Estimated by a model fitted to DFT

CeO2(111) (Fm-3m) with a ZnS(0001)A (P63mc) overlayer / ML-predicted r2SCAN+rVV10 / work of separation: 0.76 J/m²
Ti5Te4(110) (I4/m) with a ZrGe(010) (Pnma) overlayer / ML-predicted r2SCAN+rVV10 / work of separation: 1.29 J/m²
Ca2Ge(001) (Pnma) with a CdAs2(100) (I4122) overlayer / ML-predicted r2SCAN+rVV10 / work of separation: 1.65 J/m²
MnF2(110) (P42/mnm) with a LiPd(10-10) (P-6m2) overlayer / ML-predicted r2SCAN+rVV10 (remark: this method failed a lab check: work of separation) / work of separation: 1.33 J/m²
TaB2(0001) (P6/mmm) with a Cd(10-11) (P63/mmc) overlayer / ML-predicted r2SCAN+rVV10 / work of separation: 2.98 J/m²
Ti8C5(01-15) (R-3m) with a MoP2(010) (Cmc21) overlayer / ML-predicted r2SCAN+rVV10 / work of separation: 2.83 J/m²
NaBr(110) (Fm-3m) with a TiRu(110) (Pm-3m) overlayer / ML-predicted r2SCAN+rVV10 (remark: this method failed a lab check: work of separation) / work of separation: 0.7 J/m²
Pb(111) on Al2SiO5(001) (andalusite structure) / ML-predicted r2SCAN+rVV10 (remark: this method failed a lab check: a work of adhesion's change between two substrates) / work of separation: 0.44 J/m²
Fm-3m Pt(111) on P212121 As2O5(101) / ML-predicted r2SCAN+rVV10 (remark: this method failed a lab check: work of separation) / work of separation: 1.17 J/m²
I4/mcm Hf2Si(211) on I4/mcm Ni2B(110) / ML-predicted r2SCAN+rVV10 / work of separation: 4.62 J/m²
CaPtO3(001) (Cmcm) with an Ag(110) (Fm-3m) overlayer / ML-predicted r2SCAN+rVV10 (remark: this method failed a lab check: work of separation) / work of separation: 1.71 J/m²
Sb(0001) on a VN(110) substrate / ML-predicted r2SCAN+rVV10 (remark: this method has passed no lab check, and failed one on pairs that react) / work of separation: 1.26 J/m²
SrMg2As2(0001) (P-3m1) with a Cs(110) (Im-3m) overlayer / ML-predicted r2SCAN+rVV10 (remark: this method failed a lab check: work of separation) / work of separation: 0.28 J/m²
Pm-3m YPt3(111) on Fm-3m Cu(100) / ML-predicted r2SCAN+rVV10 / work of separation: 3.45 J/m²
AgMg(110) on an YTaO4(010) substrate / ML-predicted r2SCAN+rVV10 (remark: this method failed a lab check: a work of adhesion's change between two substrates) / work of separation: 0.75 J/m²
P42/mnm IrO2(101) on Fd-3m ZrMo2(100) / ML-predicted r2SCAN+rVV10 / work of separation: 5.16 J/m²
K2PdCl6(110) (Fm-3m) with an Al(110) (Fm-3m) overlayer / ML-predicted r2SCAN+rVV10 (remark: this method failed a lab check: work of separation) / work of separation: 1.4 J/m²
ZrGe2(001) (Cmcm) with a Bi4Se3(0001) (R-3m) overlayer / ML-predicted r2SCAN+rVV10 / work of separation: 0.69 J/m²
PdAs2(100) (Pa-3) with an IrGe4(10-11) (P3121) overlayer / ML-predicted r2SCAN+rVV10 / work of separation: 1.61 J/m²
R-3m CdCl2(0001) on P3121 GaAsO4(0001) / ML-predicted r2SCAN+rVV10 / work of separation: 0.35 J/m²
BaCu2O2(001) (I41/amd) with an Y2C3(100) (I-43d) overlayer / ML-predicted r2SCAN+rVV10 (remark: this method failed a lab check: work of separation) / work of separation: 2.03 J/m²
K(110) on a NiSi2(111) substrate / ML-predicted r2SCAN+rVV10 (remark: this method has passed no lab check, and failed one on pairs that react) / work of separation: 1.16 J/m²
Cs2Se3(010) (Cmc21) with a ScSb(100) (Fm-3m) overlayer / ML-predicted r2SCAN+rVV10 (remark: this method failed a lab check: work of separation) / work of separation: 0.32 J/m²
Ni(001) on a B-terminated MoB2(0001) substrate / ML-predicted r2SCAN+rVV10 (remark: this method has passed no lab check, and failed one on pairs that react) / work of separation: 4.83 J/m²